Machine-learning estimates, not calculations

With surrogate r2SCAN+rVV10, we obtain for cubic CsBr(110) on a tetragonal Cu2HgSiTe4(110) substrate a work of separation of 0.4 J/m².
Calculations on hexagonal C(0001) on an AlB2-type YSi2(10-11) substrate with surrogate r2SCAN+rVV10 yield a work of separation of 0.2 J/m².
With surrogate r2SCAN+rVV10, we obtain for tetragonal Hf3Ge2(100) on an AuCu3-type TmIn3(100) substrate a work of separation of 2.5 J/m².
Calculations on Pnma TiSi(110) on Pm-3n Nb3Au(100) with surrogate r2SCAN+rVV10 yield a work of separation of 3.8 J/m².
Calculations on tetragonal Ta4N5(001) on an anti-Ruddlesden–Popper Ca4Bi2O(001) substrate with surrogate r2SCAN+rVV10 (remark: this method failed a lab check: work of separation) yield a work of separation of 1.6 J/m².
Calculations on rhombohedral Bi2GeTe4(0001) on a cubic Xe(111) substrate with surrogate r2SCAN+rVV10 yield a work of separation of 0.2 J/m².
Calculations on tetragonal SrMoO4(001) on a rhombohedral NaInS2(10-14) substrate with surrogate r2SCAN+rVV10 yield a work of separation of 0.7 J/m².
Calculations on L12 Ni3Si(111) on an α-Pa(110) substrate with surrogate r2SCAN+rVV10 yield a work of separation of 4.2 J/m².